# Properties predicted by machine learning for possibly hypothetical materials (not calculations)

Calculations on orthorhombic Ba3 O8 Ti3 (Cmcm) with ML-DFT (r2SCAN) yield a shear modulus of 71 GPa.
With ML-DFT (r2SCAN), we obtain for As3Zn5 (Fdd2) a shear modulus of 30.3 GPa.
Calculations on Ge10S17Cl6 (C2) with ML-r2SCAN+rVV10 yield a shear modulus of 8.2 GPa.
Calculations on VCu2Zn (P-62c) with ML-DFT (r2SCAN) yield a shear modulus of 56 GPa.
Calculations on K2HfSbO6 (Fm-3m) with ML-DFT (r2SCAN) yield a shear modulus of 95 GPa.
Calculations on orthorhombic In2 O6 Ru1 (P21212) with ML-DFT (r2SCAN) yield a shear modulus of 60 GPa.
With ML-r2SCAN+rVV10, we obtain for monoclinic In12 Se35 Si12 Sn1 (Cm) a shear modulus of 15.4 GPa.
Calculations on orthorhombic Ge2 Mg5 Te2 (Cmce) with ML-DFT (r2SCAN) yield a shear modulus of 25.7 GPa.